These calculated values have been blurred a little, so none is exact.

Result for interstitial S diffusion in ordered crystalline indium gallium zinc oxide (+2 charge state), approximate HSE06 level, E<sub>mig</sub> along [0 1 0]: about 1.81 eV.
Note that the approximate r²SCAN E<sub>m</sub> in the (0 0 1) plane for interstitial Ti diffusion in wurtzite gallium mononitride (+2 charge state, unpaired electrons: 2) (remark: If the spin changes on the way, to 0 unpaired electrons, the barrier in r2SCAN could be as low as 1.26 eV; If the spin changes on the way, to 0 unpaired electrons, the barrier in HSE06 could be as low as 1.52 eV) is about 1.96 eV.
The predicted E<sub>m</sub> in the (1 0 0) plane for interstitial La diffusion in orthorhombic yttrium(III) fluoride (+3 charge state) (remark: In r2SCAN a form with the displaced host atom further from the guest, or the host further rearranged, lies up to 0.4 eV below the lowest compact form), using approximate HSE06, is about 2.17 eV.
Question: For In migration by the vacancy mechanism in ZrO2 (P21/c, monoclinic, on Zr's site, paired with a vacancy of Zr, charge -5) (remark: The guest and the vacancy have formal charges of one sign, so they may repel, and be kept together only by the definition), what is the E<sub>mig</sub> along [0 0 1] in approximate HSE06? Answer: 1.70 eV.
Property: E<sub>mig</sub> along [0 0 1]; system: Pt migration by the interstitial mechanism in GeO2 (P42/mnm, rutile, charge +2); approximate HSE06 value: about 1.96 eV.
Entry for diffusion of the Al<sub>Zr</sub>-V<sub>Zr</sub> complex in monoclinic zirconium(IV) oxide (-5 charge state) (remark: The guest and the vacancy have formal charges of one sign, so they may repel, and be kept together only by the definition): approximate HSE06 E<sub>mig</sub> along [0 0 1] = 2.12 eV.
Applied to interstitial Sn diffusion in bixbyite yttrium sesquioxide (neutral) (remark: The lowest form's or the saddle's largest moves, in the smaller cell and then in HSE06, add up to over 0.8 Å, so HSE06's value is less sure), approximate r²SCAN gives the E<sub>m</sub> (3D) as about 1.08 eV.
